At the ML-r2SCAN meta-GGA level, Tl2GaCo2AuS6 in C2/m (at 300 K) shows a lattice thermal conductivity without isotope scattering of 1.1 W/m·K.
According to ML-r2SCAN meta-GGA, Rh2HoLi in #225 has a G of 40 GPa.
According to ML-r2SCANh, TiGeO3 in #148 has a static dielectric constant ε0 of 24.
According to ML-HSE06 + SOC, the InxGa1−xAs (x = 0.625)/Ge heterojunction, coherently strained to (001)-oriented In0.5Al0.5As (remark: this method failed a lab check) has a conduction band step from In0.625Ga0.375As to Ge of 0.2 eV.